Within ML-r2SCAN with HSE06 band edges, the Ta2AlC–GaN(10-10) interface (remark: this method failed a lab check) is found to have an electron Schottky barrier of 0.70 eV.